Estimates, from a fitted model

Columns: ML-estimated energy gap [electronvolts]; ML-estimated bulk modulus K [GPa]; ML-estimated melting point T_m [kelvins]; ML-estimated Debye temperature Θ_D [kelvins]
RbEr2Ag3S5 = 2.38 57 1360 231
InRuO3 (P63/mmc) = 0.70 194 1697 411
Ga2SnPbSe6 = 1.69 30.9 989 181
Ag1.85Zn1.04Be0.06SnS4.1 = 1.96 55 1193 238
SmLa6Cr6O22Cl7 = 1.81 80 1485 331
Ca0.08Cu0.92Ti2O5 = 2.11 166 1761 591
Tl2Sn(KS3)2 = 2.03 20.3 818 168
Ga2Ag0.01Cu0.99S3.5 = 2.39 70 1364 328
Li0.69Cu1.31ZnSnS4 (I-4) = 1.73 63 1230 311
GaAs0.9Sb0.1 = 1.13 72 1328 333
K2ZrTeS6 = 2.08 27.7 1032 237
NaAs(PTe3)2 = 0.99 22.5 649 153
MgH1.7N0.3 = 3.68 53 1025 632
KSr5As3H2 = 1.38 32.4 1277 243
Ba3SnSb2S8 = 1.66 35.1 1175 223
Na2As4Mo3O20 = 3.00 51 1000 385
Cs2RuI6 = 1.10 12.0 726 94.8
In0.5P0.4Ga0.5As0.6 = 1.34 71 1240 307
K2Sn(AsSe3)2 = 1.50 20.5 750 167
Na2NiSbS3 (P21/c) = 1.37 30.8 944 257
Ba3Y2P4S16 = 3.39 32.9 1267 252
CsLaGeSe4 = 2.54 19.5 1249 159
CdSn0.4Si0.6As2 = 0.91 68 1060 251
Rb4GeTe4 = 1.74 12.8 900 125
Tm0.6Er0.4BiO3 = 2.82 87 1636 288
Cu2ZnSn0.6Ge0.4S4 = 1.69 76 1272 322
Nd4TiS4O4 = 1.23 96 1904 329
ZnCl = 4.09 18.0 563 183
Li0.2Rb0.8F = 10.01 30.2 935 245
CdS0.05Te0.95 = 1.46 42.4 1290 159
Cu2Nb3Br4 = 1.04 43.6 1063 192
GdI2.98Cl0.02 = 3.31 15.9 1047 119